Please note that all values here are machine-learned estimates of the indicated method's results, not actual calculations or measurements. Some random noise has been added.

Within ML-estimated r2SCAN+rVV10, the work of separation (relaxed separated slabs minus the joined interface, per unit area, with the impurity on its preferred side) for a film of Sb(0001) on Nb-ended aluminium diboride-type NbB2(0001) with an amount of H equivalent to 0.57 ML at the interface (remark: this method has passed no lab check, and failed one on pairs that react) comes to about 1.8 J/m2.
For the segregation energy (minimum dopant energy over interface sites minus its energy within the semiconductor) for N occupying one Si site at the buried interface of Ti3Rh5-covered Si(111) (remark: an idealized interface), the ML-estimated r2SCAN value is about -2.2 eV.
Based on ML-estimated r2SCAN, the segregation energy (energy change on moving the dopant from inside the semiconductor to its most stable interface site) for P on the Si sublattice at the junction of Mo3Si and Si(111) (remark: an idealized interface) is estimated at about -0.4 eV.
ML-estimated r2SCAN puts the relaxed separation energy per unit area for CrB-type VB(111) coated with Co(0001), with H impurities at 1.4e15 cm⁻² at the boundary (remark: not checked against measurements) at 2.8 J/m².
Checked the ML-estimated r2SCAN dopant segregation energy for a single B interstitial at the Pt (fcc)/Si(110) interface (remark: an idealized interface) and got -4.2 eV.
Note on an interstitial H atom and a single Nb interstitial in adjacent positions in the wurtzite AlN lattice (remark: all defects neutral): defect-defect binding energy with ML-estimated HSE06 is 2.08 eV.
Going by ML-estimated HSE06, the defect-defect binding energy for the nearest-neighbour configuration of a single Hf atom replacing Si and the Li_i defect in silicon (remark: all defects neutral) should be 0.5 eV.
For the trap binding energy (last interstitial only, all species neutral, positive if trapped) for a single H interstitial held at the vacancy-dopant cluster Sn2V in Si, the ML-estimated HSE06 value is 2.2 eV.
This section concerns an overlayer of La(001) on B-ended aluminium diboride-type TiB2(0001) with C impurities at 9.5e14 cm⁻² at the buried interface (remark: this method has passed no lab check, and failed one on pairs that react), whose relaxed separation work (lower of the values for leaving the impurity on the film or on the substrate) in ML-estimated r2SCAN+rVV10 is 2.3 J/m².
Checked the ML-estimated r2SCAN segregation energy (best interface site versus semiconductor bulk, negative values favour pile-up) for Cr3Ga (relaxed from COD 1524415) on Si(001) with an interstitial Mo atom at the interface (remark: an idealized interface) and got -2.79 eV.
Turning to a vacancy whose nearest neighbours include four Bi in silicon after capturing the Cu_i defect, the ML-estimated HSE06 interstitial trapping energy (energy before capture minus energy after, neutral charge states throughout) amounts to 0.57 eV.
At the ML-estimated r2SCAN level, the segregation energy for an interstitial Cr atom at the interface of Ge(001) with an overlayer of Cd (remark: an idealized interface) is -1.2 eV.
For a system consisting of the nearest-neighbour configuration of substitutional Zr and a vacant lattice site in Si, the ML-estimated HSE06 binding energy (drop in energy from two distant neutral defects to one neutral pair) is 3.1 eV.
System: substitutional Ge sitting between the IrO2 film and the Si(110) surface (remark: an idealized interface); functional: ML-estimated r2SCAN; interfacial segregation energy (energy at the preferred interface site, taking the semiconductor interior as zero): -0.5 eV.
For a system consisting of one Au atom in an interstitial position at the buried interface of amorphous La0.6Al0.4O1.5-covered Ge(001) (remark: an idealized interface; a learned potential made the glass), the ML-estimated r2SCAN segregation energy (dopant energy at the best interface site minus that inside the semiconductor) is -1.9 eV.
If you need the relaxed interfacial work of separation for NiAl(110) in contact with N-ended tungsten carbide-type TaN(10-12) across an interface containing an amount of O equivalent to 0.46 ML (remark: not checked against measurements), ML-estimated r2SCAN gives 1.04 J/m².
